Machine-learning estimates for possibly hypothetical materials (not first-principles results).

Crystal	Space group	Functional	Bulk modulus divided by modulus of rigidity
MgPr4N5	I4/m	ML-DFT-r2SCAN	1.91
V15OsB16 (vanadium osmium boride)	Pm, #6	ML-DFT-r2SCAN	1.248
Bi1 O6 Sb1 Zr1	P-31c, #163	ML-DFT-r2SCAN	2.22
Cu3AsN	Cmcm	ML-r²SCAN+rVV10	3.65